Compound  Functional  Remark  Electron barrier [eV]
monolayer MoSe$_2$/VN(100)  ML-r2SCAN+rVV10 with HSE06 band edges  this method failed a lab check  0.34
monolayer arsenene/ZrN(100)  ML-r2SCAN+rVV10 with HSE06 band edges  this method failed a lab check  0.31